Estimates, from a fitted model

# ML-estimated volume per atom [Å^3]; ML-estimated melting point [K]; ML-estimated shear modulus [GPa]; ML-estimated energy of formation [eV/at.]; ML-estimated thermal conductivity [W/(cm K)]
CoEu4Br3O2 is 24.4, 1291, 20.8, -2.39, 0.012
LiSr2CCl3N2 (Fd-3m) is 19.24, 991, 17.6, -1.73, 0.013
VPr(SeO4)2 (P21/c) is 13.84, 1036, 33.1, -2.00, 0.015
Ge2S3 is 23.3, 803, 14.1, -0.42, 0.030
CsWAs2HO9 is 15.41, 983, 23.1, -1.74, 0.014
GaIn2Ce (Fm-3m) is 24.5, 1331, 33.2, -0.53, 0.16
YPO3Te is 18.08, 1332, 25.6, -2.63, 0.037
Fe2AsClO4 is 14.22, 1329, 30.7, -1.50, 0.029
Sn3AsPb3O5F7 is 16.34, 938, 19.6, -2.01, 0.0078
RbZrVF7 is 14.72, 1108, 25.1, -3.56, 0.013
CsSm2Br5 is 35.0, 1003, 8.9, -2.17, 0.0047
Hg0.02Be0.98Te is 22.3, 1748, 39.1, -0.46, 0.26
Ti9Fe2Ni18B8 is 10.76, 1643, 97, -0.54, 0.072
DyInO3 is 13.99, 2344, 64, -2.92, 0.09
SnCu3S4 is 19.44, 1095, 26.5, -0.42, 0.047
Ta3Na2H27O8 is 9.32, 504, 11.5, -0.70, 0.018